Predictions of a model fitted to DFT for possibly hypothetical materials (not calculations):

| formula | space group | case | method | remark | result |
|---|---|---|---|---|---|
| Hf2Ge(101) (I4/mcm) on top of AlAs(110) (F-43m) | - | - | ML-r²SCAN+rVV10 | this method failed a lab check | interfacial work of separation 1.9 J/m² |
| Al(111) on top of BaO(110) | - | - | ML-r²SCAN+rVV10 with HSE06 band edges | - | n-type SBH 0.1 eV |
| Mg3Ti4N7 | R3, no. 146 | - | ML-r2SCAN meta-GGA | - | plasma energy 3.0 eV |
| Si0.0625Ge0.875Sn0.0625/Ge on Si0.25Ge0.75(001) | - | - | ML-HSE06 + spin-orbit coupling | this method failed a lab check | E_v(Si0.0625Ge0.875Sn0.0625) - E_v(Ge) 0.1 eV |
| 1L Bi2Se3 supported on W(110) | - | - | ML-r²SCAN+rVV10 with HSE06 band edges | this method failed a lab check | n-type SBH -0.4 eV |
| Na2Li6ZnSe3S2 | P2, no. 3 | - | ML-r²SCAN+rVV10 | without LO-TO splitting | highest phonon wavenumber at q = 0 (without LO–TO splitting) 433 cm^-1 |
| SiAsO4·H2O | P-1, no. 2 | - | ML-r2SCAN meta-GGA | - | estimated E_g 4.7 eV |
| YSn2 | Cmmm | - | ML-r2SCAN meta-GGA | - | plasma energy 4.8 eV |
| TeSbBS4 | P21, no. 4 | - | ML-r²SCAN+rVV10 | - | modulus of rigidity 10 GPa |
| R-3m Ba3Nb2O8(01-12) on Pnma CaSc2O4(101) | - | - | ML-r²SCAN+rVV10 | this method failed a lab check | interfacial work of separation 1.4 J/m² |
| TlBS2 | R-3m | - | ML-HSE06 hybrid DFT | - | high-frequency dielectric constant 6.2 |
| Dy2O3(110) (Ia-3) on a CrGeTe3(0001) (R-3) substrate | - | - | ML-r²SCAN+rVV10 with HSE06 band edges | 4f levels left out | E_v(Dy2O3) - E_v(CrGeTe3) -0.9 eV |
| Sr3FeTaS7 | I4mm | - | ML-r²SCAN+U and HSE06 | - | high-frequency dielectric constant 6.8 |
| Mn3Bi/a-SiO2 stack | - | - | ML-r2SCAN meta-GGA | a learned potential made the glass | W_sep (unrelaxed) 0.0 J/m² |
| HPO2 | Pna21, no. 33 | - | ML-r2SCAN meta-GGA | - | optical dielectric constant calculated with r2SCAN 2.4 |
| GeIrSiO6 | P42nm | - | ML-r2SCAN meta-GGA | - | estimated E_g 0.4 eV |
| CdGeSe3 | R-3 | Ga on Ge's site | ML-HSE06 hybrid DFT | further charges may be stable | E(0/-1) - E_VBM 0.2 eV |
| BeAg2B3IrRh2 | P-62m, no. 189 | - | ML-r2SCAN meta-GGA | - | formation energy from the elements -0.2 eV/atom |
| Cd4TeSe3 | P-43m, no. 215 | F on the Te site | ML-r²SCAN+rVV10 with HSE06 band edges | further charges may be stable | E(+1/0) - E_VBM 1.4 eV |
| KSnTe2S | C2/c, no. 15 | - | ML-r²SCAN+rVV10 | - | effective mass of holes 0.8 m_0 |
| Sr2Ni2IrCl2O14 | P21/c | - | ML-r²SCAN+U | - | formation energy from the elements -1.3 eV/atom |
| NiGe(001) (Pnma) on top of Hf5Al3N(10-10) (P63/mcm) | - | - | ML-r²SCAN+rVV10 | this method failed a lab check | interfacial work of separation 3.1 J/m² |
| AgPdSnBi4 | Imma, no. 74 | - | ML-r2SCAN meta-GGA | - | formation energy from the elements 0.0 eV/atom |
| amorphous Si84La10Ta6 oxide | - | - | ML-r²SCAN+rVV10 | a learned potential made the glass | E_form -3.1 eV/atom |